The numbers that follow are not calculations or measurements: all are machine-learned estimates of what the specified method would give. Some random noise has been added.

For Au(111) deposited over Ti impurities at 1.2e15 cm⁻² on lithium niobate-type LiNbO3(11-20) (remark: this method failed a lab check: a work of adhesion's change between two substrates), ML-estimated r2SCAN+rVV10 gives the work of separation as about 3.36 J/m².
Here the relaxed film-substrate work of separation for the Cr(110)/scheelite-type PbWO4(101) boundary decorated with C at a coverage of 3/4 ML (remark: not checked against measurements) is given by ML-estimated r2SCAN as 0.16 J/m2.
In the ML-estimated HSE06 description of the defect in silicon made by adding interstitial Nb to a dopant-vacancy complex of composition Be4V, the interstitial trapping energy (energy before capture minus energy after, neutral charge states throughout) is 2.1 eV.
Property: total binding energy (neutral cluster relative to all its separate neutral parts, positive if bound); system: a single InAsV defect in Si (Fd-3m); ML-estimated HSE06 value: 3.8 eV.
The ML-estimated r2SCAN number for the impurity-modified work of separation of a layer of Bi(0001) on a substrate of Al-ended 211 MAX-type Nb2AlC(0001) with 10.4 H atoms per square nanometre sandwiched between them (remark: not checked against measurements) is 0.3 J/m2.
For a complex of one vacancy and two Zn on adjoining lattice sites in Ge with an interstitial Ag atom attached, we find the ML-estimated HSE06 capture energy (drop in energy on adding one neutral interstitial to the neutral cluster) to be 3.4 eV.
With the ML-estimated HSE06 functional, the neutral-pair binding energy (positive when the pair is more stable than its separate neutral parts) for Cd substituting for B as a nearest neighbour of the N vacancy in BN (F-43m) works out to about 7.82 eV.
Density functional theory with ML-estimated r2SCAN puts the dopant segregation energy (best interface site relative to the semiconductor interior, negative if the interface is preferred) for the Ta5Si3/Ge(001) interface with As on the Ge sublattice (remark: an idealized interface) at -1.2 eV.
In the ML-estimated HSE06 description of the Fe_i defect attached to a monovacancy with one As substituted in its first shell in Si, the incremental binding energy (separate cluster and interstitial minus the combined complex, all neutral) is 3.4 eV.
Checked the ML-estimated HSE06 binding energy (energy released when two neutral defects form a neutral pair) for the Cu-on-Si substitution and Pd at a site normally held by Si in adjacent positions in the Si lattice and got about 1.10 eV.
